Estimates, from a fitted model

# ML-estimated forbidden gap [eV]; ML-estimated bulk modulus [gigapascals]
Al$_{2}$Bi$_{2}$Ag$_{2}$S$_{3}$F$_{8}$ = 2.53 52
VCd$_{2}$N$_{3}$ = 1.76 128
Cu$_{2}$Se$_{2}$Au$_{2}$O$_{3}$ = 1.36 49.7
Cs$_{1.7}$Rb$_{0.3}$NaInCl$_{6}$ = 4.69 20.8
monoclinic Sr$_{2}$Mg(AlO$_{3}$)$_{2}$ (#12) = 6.74 125
KBa2Br3F8 = 3.89 25.9
Ba$_{5}$In$_{4}$Se$_{4}$S$_{7}$ = 2.51 40.3
Sn$_{0.1}$Ge$_{0.9}$Se = 1.08 33.6